Compound, Space group, Case, Functional, Result
Ga2CdAlTe6As, P1, temperature: 300, ML-r2SCAN, r2SCAN-BTE orientationally averaged lattice thermal conductivity at 300 K in the isotopically pure limit 2.53 W m-1 K-1
Sr3CoC3N3, P6_3/m, at 300 K, ML-r2SCAN, isotopically pure lattice thermal conductivity 2.17 W m-1 K-1